A machine-learned model estimated all of the following values to approximate the stated functional; they are not calculations or measurements. Some random noise has been added.

If you need the binding energy (positive if they attract) (between neutral defects) for vanadium at an interstitial site paired with a Na substitutional on Zn in zinc-blende ZnTe, ML-predicted HSE gives 2.39 eV.
The ML-predicted HSE data give the association energy (positive if bound) for neutral defects for the Al_{i}–F_{O} complex in ordered Hf0.5Zr0.5O2 (Pc, No. 7, ordered alloy structure) as -0.4 eV.
Based on ML-predicted HSE, the binding energy (positive if they attract) (between neutral defects) for the complex formed by the titanium vacancy and antimony on the strontium site (V_Ti–Sb_Sr) in tetragonal SrTiO₃ (I4/mcm, tetragonal) is estimated at 4.59 eV.
ML-predicted HSE | the Sb-Pt pair (Sb<sub>N</sub>–Pt<sub>B</sub>) in zinc-blende boron nitride | association energy for neutral defects (positive = bound) | 1.13 eV
In the ML-predicted HSE description of a palladium substitutional next to aluminum at an interstitial site (Pd_Ge–Al_i) in diamond-cubic Ge, the complex binding energy (positive = bound) for neutral pair from neutral constituents is 3.0 eV.
For an interface between Gd₃Si₅ and Ge(001) containing substitutional Al (remark: an idealized interface), the interfacial segregation energy (energy at the preferred interface site, taking the semiconductor interior as zero) at the ML-predicted r²SCAN level of theory is -0.61 eV.
